Approximate values: calculated results with some random noise added.

We report the approximate hybrid DFT (HSE06) double acceptor level (-1/-2) below Ec for a complex of Zn at the Cu position and Cl at the O position in cuprite copper(I) oxide (remark: the host may rearrange around Cl_O–Zn_Cu(-1); the host may rearrange around Cl_O–Zn_Cu(-2)) as 0.1 eV.
In approximate PBE0, the triple acceptor level (-2/-3) above Ev associated with a complex of Si at the Hf position and F at the O position in HZO (HfZrO4) (Pc, alloy in an ordered configuration) (remark: some electrons of F_O–Si_Hf(-2) may be the host's own; some electrons of F_O–Si_Hf(-3) may be the host's own) is 5.79 eV.
For diffusion of interstitial Hf in zinc-blende ZnSe (q = +4) (remark: In r2SCAN a form with the displaced host atom further from the guest, or the host further rearranged, lies up to 0.1 eV below the lowest compact form), we find the approximate hybrid DFT (HSE06) Em (3D) to be 0.7 eV.
The three-dimensional diffusion barrier (upper limit) that approximate DFT (r2SCAN) assigns to diffusion of interstitial vanadium in θ-aluminum oxide (q = +2, unpaired electrons: 3) (remark: r2SCAN's barrier changed by +0.36 eV from the smaller supercell to the larger, so it may not be converged in the cell's size; By the program's test, r2SCAN's top is a crossing of two electronic states, and not a smooth saddle) is about 1.6 eV.
For the VBO (ZnO relative to Mg0.3125Zn0.6875O) for the zinc oxide/Mg0.3125Zn0.6875O heterojunction, strained to GaN (10−10) (remark: this method failed a lab check: barrier for holes), the approximate HSE06 with spin–orbit coupling value is 0.3 eV.
Q: What is the approximate DFT (r2SCAN) barrier to migration along the (0 0 1) plane for diffusion of interstitial Ru in 4H-silicon carbide (q = +2)? A: 3.41 eV.
The approximate PBE0 number for the transition level (+1/-2) above Ev of Sn on Ga's site next to a vacancy of Ga in InGaZnO4 (P2/m, an ordered alloy) (remark: the host may rearrange around Sn_Ga–v_Ga(+1)) is 2.23 eV.
Estimated CBO (GaAs0.625Sb0.375 relative to Al0.5625Ga0.4375As0.5625Sb0.4375) for the Al0.5625Ga0.4375As0.5625Sb0.4375/GaAs0.625Sb0.375 heterojunction, strained to InP (001) (approximate HSE06 with spin–orbit coupling): about -0.60 eV.
System: a complex of a S vacancy and P at the S position in 2H-molybdenum disulphide (P63/mmc); functional: approximate hybrid DFT (HSE06); E_bind (neutral pair from neutral constituents, positive if bound): about 0.2 eV.
At the approximate r2SCAN+rVV10 with HSE06 band edges level, the hole Schottky barrier for P4/mmm TiAl(101) on R-3 ZnGeO3(0001) (remark: this method failed a lab check: a barrier's change between two metals on one substrate) is 4.2 eV.
System: a complex of an O vacancy and Sc at the Hf position in monoclinic hafnia; functional: approximate PBE0; double donor level (+2/+1) above Ev: 0.3 eV.
System: the phosphorus impurity in a cavity of the amorphous Ti0.50(Si,Ge)0.50 overlayer at its contact with the Si0.5Ge0.5 substrate (site 1, neighbouring 1 Ti, 2 Ge and 4 Si, sample 14); functional: approximate HSE06 (VASP, unrelaxed, k points: 2); change in n-type Schottky barrier height: -0.03 eV.
Here the transition level (+1/-1) above Ev for a complex of K at an interstitial site and S at the O position in quartz (silica) (P3221) (remark: S_O–K_i(+1) is lower with its parts further apart; the host may rearrange around S_O–K_i(-1)) is given by approximate hybrid DFT (HSE06) as about 6.52 eV.
Our approximate r2SCAN (VASP, on a learned potential's structure, cutoff ev: 450, mesh ang: 32) estimate of the average segregation energy per defect for the C-doped Cu Σ7(123) grain boundary (interstitial site 2) is about -0.88 eV.
Evaluating the transition level (+4/+3) above Ev for Sn on Ga's site next to W on In's site in InGaZnO4 (P2/m, an ordered alloy) (remark: Sn_Ga–W_In(+4) can rearrange into a lower defect; Sn_Ga–W_In(+4) may not be converged; Sn_Ga–W_In(+3) can rearrange into a lower defect) with approximate PBE0 gives 2.04 eV.
System: Al on Ga's site next to interstitial F in InGaZnO4 (P2/m, an ordered alloy) (remark: Al_Ga–F_i can rearrange into a lower defect; F_i can rearrange into a lower defect); functional: approximate hybrid DFT (HSE06); E_bind (neutral pair from neutral constituents, positive if bound): 0.15 eV.
